Surrogate-model predictions

{"formula": "Cr(110)/Nb₂O₅(110) (B-type pentoxide type) interface", "xc": "ML-predicted r²SCAN+rVV10", "remark": "this method failed a lab check: a work of adhesion's change between two substrates", "work of separation [J/m²]": 1.9}
{"formula": "orthorhombic YScO₃(001)/cubic ScF₃(110)", "xc": "ML-predicted r²SCAN+rVV10", "work of separation [J/m²]": 2.4}